Machine-learning estimates, not calculations

At the ML-estimated r2SCAN+rVV10 level, hexagonal Nb3S4 (10-10)/cubic MgPd (100) shows a W_sep of 1.9 J/m^2.
According to ML-estimated r2SCAN+rVV10, P63/mmc Ta2AlC(0001) on Pbam Ru5Si3(100) has a W_sep of 5.6 J/m^2.
According to ML-estimated r2SCAN+rVV10, cubic Ir (111)/MoSi2-type TaNi2 (110) has a W_sep of 5.5 J/m^2.
According to ML-estimated r2SCAN+rVV10, cubic YMg (110)/trigonal SrMg2As2 (0001) (remark: this method failed a lab check: work of separation) has a W_sep of 1.2 J/m^2.
At the ML-estimated r2SCAN+rVV10 level, cubic TiC (100)/cubic Rb2Se (111) (remark: this method failed a lab check: work of separation) shows a W_sep of 0.2 J/m^2.
At the ML-estimated r2SCAN+rVV10 level, γ′-Cu3Al (100)/B2 YAg (111) shows a W_sep of 2.6 J/m^2.
At the ML-estimated r2SCAN+rVV10 level, P21/c MoO2(100) on Cm ScAl3N4(010) [wurtzite (11-20)] (remark: this method failed a lab check: work of separation) shows a W_sep of 2.9 J/m^2.
At the ML-estimated r2SCAN+rVV10 level, delafossite PtCoO2 (01-12)/orthorhombic InI (001) (remark: this method failed a lab check: work of separation) shows a W_sep of 0.9 J/m^2.
According to ML-estimated r2SCAN+rVV10, orthorhombic W2C (101)/cubic YPt3 (111) has a W_sep of 3.7 J/m^2.
According to ML-estimated r2SCAN+rVV10, rhombohedral KYS2 (0001)/cubic CdF2 (111) has a W_sep of 0.4 J/m^2.
According to ML-estimated r2SCAN+rVV10, P-3m1 ZrTe2(0001) on Fd-3m LuIr2(111) has a W_sep of 1.5 J/m^2.
According to ML-estimated r2SCAN+rVV10, orthorhombic MoP2 (111)/tetragonal NbP (103) has a W_sep of 2 J/m^2.
According to ML-estimated r2SCAN+rVV10, P-6m2 WN(10-12) on F-43m CuBr(110) (remark: this method failed a lab check: work of separation) has a W_sep of 1.7 J/m^2.
At the ML-estimated r2SCAN+rVV10 level, Ba(110) on Ga2O3(100) (β-gallia structure) (remark: this method failed a lab check: a work of adhesion's change between two substrates) shows a W_sep of 1.2 J/m^2.
According to ML-estimated r2SCAN+rVV10, bcc Cs (100)/tetragonal Ba2Nb5O9 (001) has a W_sep of 0.7 J/m^2.
At the ML-estimated r2SCAN+rVV10 level, the TiAl (101)/sinoite-type Si2N2O (010) interface (remark: this method failed its lab check) shows a W_sep of 2.6 J/m^2.
At the ML-estimated r2SCAN+rVV10 level, Fm-3m TiN(100) on Im-3m K(100) shows a W_sep of 0.4 J/m^2.
At the ML-estimated r2SCAN+rVV10 level, cubic ZrO2 (110)/rhombohedral B (11-20) shows a W_sep of 2.7 J/m^2.
According to ML-estimated r2SCAN+rVV10, CsCl-type LiTl (110)/α-SeO2 (100) (remark: this method failed a lab check: work of separation) has a W_sep of 1.1 J/m^2.
According to ML-estimated r2SCAN+rVV10, hexagonal NbB2 (11-20)/monoclinic Pd5B2 (100) has a W_sep of 3.3 J/m^2.
At the ML-estimated r2SCAN+rVV10 level, Zr(0001) on Nb2O5(100) (B-type pentoxide structure) (remark: this method failed a lab check: a work of adhesion's change between two substrates) shows a W_sep of 4.3 J/m^2.
At the ML-estimated r2SCAN+rVV10 level, Fm-3m NaCl(100) on P-4m2 AlInAs2(001) [zincblende (100)] shows a W_sep of 0.3 J/m^2.
According to ML-estimated r2SCAN+rVV10, the CoAl (110)/CrB-type VB (111) interface (remark: this method has passed no lab check, and failed one on pairs that react) has a W_sep of 4.5 J/m^2.
According to ML-estimated r2SCAN+rVV10, antifluorite Ir2P (111)/trigonal La2O3 (0001) (remark: this method failed a lab check: work of separation) has a W_sep of 1.4 J/m^2.
At the ML-estimated r2SCAN+rVV10 level, orthorhombic Zr3AlN (001)/hexagonal YCu5 (0001) shows a W_sep of 3 J/m^2.
According to ML-estimated r2SCAN+rVV10, P6/mmm TiB2(0001) on Pnma ZrGe(110) has a W_sep of 3.5 J/m^2.
According to ML-estimated r2SCAN+rVV10, Pa-3 MgTe2(100) on R-3m SrZrN2(10-14) has a W_sep of 0.7 J/m^2.
According to ML-estimated r2SCAN+rVV10, hexagonal Zr5Al3C (10-10)/rhombohedral LiPb (11-20) has a W_sep of 1.7 J/m^2.
At the ML-estimated r2SCAN+rVV10 level, P6/mmm TiB2(0001) on P-3m1 Ti2O(0001) shows a W_sep of 8.9 J/m^2.
At the ML-estimated r2SCAN+rVV10 level, I4/mmm TiGa3(101) on Pm-3m TmIn3(110) shows a W_sep of 2.2 J/m^2.
At the ML-estimated r2SCAN+rVV10 level, P6/mmm NbB2(0001) on P-3m1 Ge2As2Te5(0001) (remark: this method failed a lab check: work of separation) shows a W_sep of 2.1 J/m^2.
At the ML-estimated r2SCAN+rVV10 level, P-62m CaAgAs(10-10) on Fm-3m SrSe(100) shows a W_sep of 0.8 J/m^2.